LaPdAlSb2 in P4/nmm by ML-r2SCAN → heat of formation -0.78 eV/atom
monolayer BiOBr on TiTe2 by ML-r2SCAN+rVV10 with HSE06 band edges (remark: this method failed a lab check) → Schottky barrier to the conduction band 0.13 eV
Ga2Si2O7 in P-1, 300 K by ML-r2SCAN → isotopically pure κ_ph 12.6 W/(m·K)
La2Sn5/3C-SiC(110) metal-semiconductor junction by ML-r2SCAN with HSE06 band edges (remark: this method failed a lab check) → Schottky barrier to the conduction band 0.66 eV
Sc6Bi2Sb in P-6m2 by ML-r2SCAN → intraband plasma frequency 1.96 eV
(301)-oriented Cu5Gd4 surface in I4/mmm by ML-r2SCAN → meta-GGA (r2SCAN) adsorption energy for *F -3.00 eV
PdInF6 in P-1 by ML-r2SCAN → hole eff. mass 10.8 m₀
GdHf6SbO16 in P1 by ML-r2SCAN → bulk modulus K 188 GPa
CsAgF6 in Fm-3m by ML-r2SCAN → hole eff. mass 5.1 m₀
CsAuP in Cmce by ML-r2SCAN → ion-clamped dielectric constant (r²SCAN) 6.87
Ca2FeAlO6 in P2_1/c, single Al ↔ Fe site swap, charge: 0 by ML-r2SCAN+U → formation energy of a pair of neighbouring anti-site defects 0.30 eV
CuPdSn2 in P2_1/m by ML-r2SCAN → heat of formation -0.21 eV/atom
(011)-oriented CuCdAlSe3 surface in C222_1 by ML-r2SCAN+rVV10 → VBM depth below vacuum 5.39 eV
(1-10)-oriented C19H15NO4 surface in P-1 by ML-r2SCAN+rVV10 → VBM depth below vacuum 5.34 eV
Ca2Ni2In in P4/mbm by ML-r2SCAN → predicted energy band gap 0.00 eV
BeSiAsP in I212121, O on As's site by ML-r2SCAN with HSE06 band edges (remark: further charges may be stable) → (0/+1) charge transition level above the VBM 0.99 eV
(113)-oriented WPtAg surface in P4/nmm by ML-PBEsol → electron work function 4.81 eV
amorphous B49Al30Sr21 oxynitride with 43% N by ML-r2SCAN with HSE06's shift (remark: a learned potential made the glass; this method failed a lab check) → predicted Tauc bandgap E_g 4.66 eV
(0001)-oriented Sr3Ca6SnPd3W3O26 surface in R-3 by ML-r2SCAN → VBM depth below vacuum 5.22 eV
YMgScO4 in Pnma, (001) surface, from the bulk band edges by ML-r2SCAN → VBM depth below vacuum 6.35 eV
AuZrAl11 in C2/m by ML-r2SCAN → intraband plasma frequency 5.67 eV
Ni(111) on Ti-ended Ti5Si3(10−11) (Mn5Si3 structure) by ML-r2SCAN+rVV10 (remark: this method failed a lab check) → interfacial cleavage energy 4.28 J/m^2
InAlAs (50% In)/In0.375Al0.625As0.5625Sb0.4375 heterojunction grown on GaAs(001) by ML-HSE06+SOC (remark: this method failed a lab check) → valence band step from In0.375Al0.625As0.5625Sb0.4375 to In0.5Al0.5As -0.60 eV
SrCaSi in Pnma, native Ca interstitial (Ca_i), defect formation energy minimized over growth conditions by ML-r2SCAN with HSE06 band edges (remark: further charges may be stable) → formation energy with the Fermi level at midgap 1.93 eV